Estimated by a model fitted to DFT

1. diamond cubic Si, single Be interstitial next to Cl on the Si sublattice: ML-estimated HSE06 association energy for Cl_Si(+1) + Be_i(+2) → Cl_Si–Be_i(+3) 0.89 eV
2. zinc-blende AlAs, Se on As's site next to interstitial Ni: ML-predicted HSE06 Fermi-level-dependent binding energy at mid-gap 0.07 eV
3. alpha-quartz GeO2 (space group P3121), Zn substituting for Ge as a nearest neighbour of C substituting for O: ML-predicted HSE06 pair binding energy at total charge -2 -0.04 eV
4. cuprite Cu2O, P on O's site next to interstitial Na: estimated HSE06 binding energy (positive if they attract) (P_O(-1) + Na_i(+1) → P_O–Na_i(0)) 0.75 eV
5. wurtzite AlN, Be substituting for Al next to an extra, interstitial Co atom: ML-HSE06 binding energy evaluated at mid-gap 1.25 eV
6. zinc-blende InP, substitutional W on the In site with W on the In sublattice as its nearest neighbour: surrogate HSE06 stabilization energy of the pair in W_In(+2) + W_In(+2) → W_In–W_In(+4) -0.66 eV
7. α-Al2O3 (space group R-3c), Ca at an Al site paired with interstitial F: ML-HSE06 neutral-state association energy 1.33 eV
8. wurtzite ZnO, Mo replacing a Zn atom beside substitutional Cu on the Zn sublattice: ML-predicted HSE06 association energy for Cu_Zn(0) + Mo_Zn(+2) → Cu_Zn–Mo_Zn(+2) 0.22 eV
9. 4H-SiC (space group P63mc), Cl on Si's site next to vanadium (V, which isn't a vacancy) on Si's site: surrogate HSE06 binding energy E_b (Cl(Si) (q = 0) + vanadium(Si) (q = -1) → (Cl(Si)–vanadium(Si)) (q = -1), energy released on pairing) 0.72 eV
10. zinc-blende GaSb, La replacing a Ga atom next to P at a Sb site: estimated HSE06 neutral binding energy 0.41 eV
11. rhombohedral LaAlO3, Cl_i defect in the first coordination shell of one In atom in place of a host Al atom: ML-predicted HSE06 binding energy with the Fermi level at the valence band's top 0.07 eV
12. InGaZnO4 (space group P2/m), 1NN complex of Mg on the Ga sublattice with Si at a site normally held by Ga, an ordered alloy: ML-HSE06 association energy for Mg_Ga(0) + Si_Ga(+1) → Mg_Ga–Si_Ga(+1) 0.25 eV
13. antiferrodistortive SrTiO3, Sc occupying one Ti site paired with a single Ag atom replacing Ti at nearest-neighbour distance: ML-HSE06 binding energy (positive if they attract) (Ag_Ti(+1) + Sc_Ti(-1) → Ag_Ti–Sc_Ti(0)) 0.09 eV
14. β-Si3N4, Si on N's site next to Te on N's site: ML-HSE06 equilibrium binding energy at the valence band's top -0.43 eV
15. zinc-blende GaAs, single Cl interstitial immediately neighbouring one Ni atom in an interstitial position: ML-HSE06 defect-pair binding energy for Cl_i(+1) + Ni_i(0) → Cl_i–Ni_i(+1) 0.43 eV
16. anatase TiO2, B on Ti's site next to W on Ti's site: surrogate HSE06 neutral binding energy 2.92 eV